Q: What does ML-r²SCAN give for MnCo2Pt (P-6m2)?
A: The shear modulus is 74 GPa.

Task: estimate the ML-r²SCAN result for Ca(OH)2 (Cm).
Answer: shear modulus 24.2 GPa

Task: estimate the ML-r²SCAN result for cubic Cu₂InCl₆ (P-43m).
Answer: shear modulus 7.6 GPa

Task: estimate the ML-r²SCAN result for hexagonal ScZrCSe (P-6m2).
Answer: shear modulus 99 GPa